Values estimated by a neural network for possibly hypothetical materials

ML-DFT-r2SCAN gives tetragonal TaFe3Co3Rh (P4/mbm, tetragonal) a density of states at the Fermi level of 0.53 per eV per atom.

ML-DFT-r2SCAN gives trigonal Sc4Mg3In2 (P-3m1, trigonal) a universal anisotropy of 1.6.

ML-DFT-HSE06 predicts that triclinic Ba2AlCdSb5Te9 (P1, triclinic) has an estimated SOC-corrected band gap of 0.7 eV.

ML-r2SCAN, against HSE06's band edges gives a sodium atom occupying a strontium lattice site in tetragonal strontium titanium oxide (I4/mcm, tetragonal) a deepest defect level measured from the nearest band edge of 0.46 eV.